Surrogate-model predictions

FeNi(100) (P4/mmm)/BaPd(111) (Cmcm) stack
functional: ML-estimated r2SCAN+rVV10
work of interfacial separation: 2.27 J/m2

P4/mmm Ba2Nb5O9(001) on R-3m PdCoO2(01-15)
functional: ML-estimated r2SCAN+rVV10
work of interfacial separation: 2.17 J/m2

NbPd3(101) (I4/mmm)/W5Si3(101) (I4/mcm) stack
functional: ML-estimated r2SCAN+rVV10
work of interfacial separation: 4.78 J/m2

Pnma Pt2Ge3(100) on Pm-3m VTc(110)
functional: ML-estimated r2SCAN+rVV10
work of interfacial separation: 3.52 J/m2

BaTiO3(100) (P4mm)/LaSF(101) (P4/nmm) stack
functional: ML-estimated r2SCAN+rVV10
work of interfacial separation: 1.21 J/m2

TaAs(001) (I41md)/TiRu(100) (Pm-3m) stack
functional: ML-estimated r2SCAN+rVV10
work of interfacial separation: 4.98 J/m2

SrCO3(001) (Pnma)/BaTiO3(110) (P4mm) stack
functional: ML-estimated r2SCAN+rVV10
work of interfacial separation: 0.83 J/m2

Ta5Si3(110) (I4/mcm)/NbTe2(20-1) (C2/m) stack
functional: ML-estimated r2SCAN+rVV10
work of interfacial separation: 1.98 J/m2

Te(10-10) (P3121)/PtAs2(100) (Pa-3) stack
functional: ML-estimated r2SCAN+rVV10
work of interfacial separation: 0.9 J/m2

Ru2Si(010) (Pnma)/SiC(110) (F-43m) stack
functional: ML-estimated r2SCAN+rVV10
remark: this method failed a lab check: work of separation
work of interfacial separation: 3.8 J/m2

Pa(101) (I4/mmm)/La(0001) (P63/mmc) stack
functional: ML-estimated r2SCAN+rVV10
work of interfacial separation: 2.4 J/m2

Pm-3m MgPd(110) on Pm-3m HoHg(110)
functional: ML-estimated r2SCAN+rVV10
work of interfacial separation: 2.2 J/m2